triclinic Na<sub>4</sub>Ta<sub>5</sub>Se<sub>20</sub> (sodium tantalum selenide) (P1) / ML-DFT-HSE06 / predicted lowest direct bandgap 1.3 eV
monoclinic Pd<sub>8</sub>Sb<sub>2</sub>Te (C2/m) / ML-DFT-r2SCAN / lowest free-carrier plasma energy 3.2 eV
monoclinic Li<sub>3</sub>Ag<sub>4</sub>Ge<sub>3</sub>Pt<sub>4</sub> (C2/m) / ML-DFT-r2SCAN / predicted band gap with SOC 0.0 eV
monoclinic CoSbS (P2<sub>1</sub>/c) / ML-DFT-r2SCAN / highest lattice vibrational frequency 378 cm-1